Values estimated by a neural network

Within ML-r2SCAN with HSE06 band edges, Ga on Ti's site in TiO2 (space group P21/c) (remark: further charges may be stable) is found to have a charge-state transition level (0/-1) referenced to the VBM of 0.5 eV. NaTlBaCl6 (space group P312) was studied in ML-r2SCAN+rVV10, where its G equals 8 GPa. The point defect F_O in SnO2 (space group P42/mnm, #136) was studied in ML-DD-RSH-CAM (remark: further charges may be stable), where its charge-state transition level (+1/0) referenced to the VBM equals 4.1 eV. Within ML-HSE, the point defect P_S in ullmannite-type BiIrS (remark: further charges may be stable) is found to have a charge-state transition level (0/-1) referenced to the VBM of 0.0 eV. 2L-ZrSeTe was studied in ML-r2SCAN+rVV10 (remark: this method failed a lab check), where its energy per unit area required to separate the layers equals 0.30 J/m². Within ML-r²SCAN, LaBi2 (space group Cmmm) is found to have an electrical resistivity at 300 K of 49 μΩ cm. Within ML-r²SCAN, Sr2AgGa7 (space group P-4m2, #115) is found to have a G of 30 GPa. The S_Se–Se_S double antisite in Mg2SeS (space group I-42d, #122) (charge: 0) was studied in ML-r2SCAN+rVV10, where its defect formation energy E_form of a closely spaced antisite pair equals 0.1 eV. Within ML-HSE, Cs2HgSe2 (space group Pbam, #55) is found to have a predicted band-gap energy of 2.8 eV. Within ML-r²SCAN, a crystalline Rh3Ru gate electrode on ZrO2, interfacial oxygen 7 nm⁻² (remark: a learned potential made the glass) is found to have an unrelaxed Wad of 1.6 J/m². Within ML-r²SCAN, ScRh3 on an O-terminated diamond(110) substrate is found to have an interfacial energy per unit area (γ_int) of -1.0 J/m². the K0.5Ag0.5NbO3/Sr0.5Pb0.5HfO3 interface, strained to KNbO3 (001) was studied in an ML model of a dielectric-dependent hybrid + spin-orbit coupling (remark: this method failed a lab check), where its valence band step from Sr0.5Pb0.5HfO3 to K0.5Ag0.5NbO3 equals -0.5 eV. Within ML-r2SCAN+rVV10, P4/nmm TaMoN(001) on I41/amd MoB(001) (remark: this method failed a lab check) is found to have a work per unit area to separate the interface into two free surfaces of 3.5 J/m². SrAg(321) surface (space group Pm-3m, #221) was studied in ML-r²SCAN, where its work function equals 2.6 eV. Within ML-r²SCAN, NaAlSiO4 (space group P63, #173) is found to have a high-frequency relative permittivity of 2.3. Within ML-r²SCAN, the (001) surface of Ti4CrCuGe5 (space group I222) is found to have an E_surf of 1.5 J/m². Within ML-r²SCAN, the (310) surface of BaCdF4 (space group Cmc21) (from the bulk band edges) is found to have an ionization potential (IP) of 7.3 eV. Within ML-r²SCAN, ZrAlSn (space group P4/nmm, #129) (remark: without LO-TO splitting) is found to have a maximum zone-center phonon frequency (no LO-TO splitting) of 305 cm^-1. amorphous Zr53Ca16Ti31 was studied in ML-r²SCAN (remark: a learned potential made the glass; the modulus is about 15% above a fully relaxed glass's), where its elastic modulus equals 50 GPa. Within ML-r²SCAN, copper-nickel-phosphorus glass (75 at.% Cu, 11 at.% Ni and 14 at.% P) (remark: a learned potential made the glass) is found to have a dens. of 8.2 g/cm^3. Within ML-r²SCAN, Y6RuO12(21-34) surface (space group R-3, #148) is found to have a work function of 5.0 eV. amorphous Ti89Te11 oxide was studied in ML-r2SCAN+rVV10 (remark: a learned potential made the glass), where its elastic modulus equals 107 GPa. NbCo4Ga3 (space group R-3m, #166) was studied in ML-r²SCAN, where its ħω_p equals 2.9 eV. the Pb(110)/single-layer MoSe2 junction was studied in ML-r2SCAN+rVV10, where its work per unit area to rigidly separate the interface equals 0.4 J/m². Within ML-r²SCAN, the dilute limit of Sc doping in Pd (space group Fm-3m, #225) is found to have a solution energy relative to the elemental solute of -3.7 eV. Within ML-r2SCAN on a learned potential's paths, V_Ir migration in IrZn8Ga2 (space group C2/m, #12) (path: the easiest) is found to have an Em of 2.2 eV. Within ML-r2SCAN+U, CoNi3Se6S2O20 (space group P212121, #19) is found to have an effective hole mass of 20 m_e. Pb(111) deposited on LiNbO3(11−20) was studied in ML-r2SCAN+rVV10 with HSE06 band edges, where its Schottky barrier Φn equals 0.6 eV. Within ML-r²SCAN, CaAl3Ge (space group P4mm, #99) is found to have a bulk modulus B of 64 GPa. Within ML-r2SCAN with HSE06 band edges, the point defect V_Cd in Ag2CdSiSe2O2 (space group C2, #5) (defect formation energy minimized over growth conditions) (remark: further charges may be stable) is found to have a defect formation energy at mid-gap of 1.3 eV. Within ML-r²SCAN, MgYCuSe2S (space group Cmcm, #63) (remark: without LO-TO splitting) is found to have a maximum zone-center phonon frequency (no LO-TO splitting) of 301 cm^-1. Within ML-r2SCAN+rVV10, amorphous Al55Y22Cu12Zr11 oxide (remark: a learned potential made the glass) is found to have an energy of formation ΔEf of -3.3 eV atom⁻¹.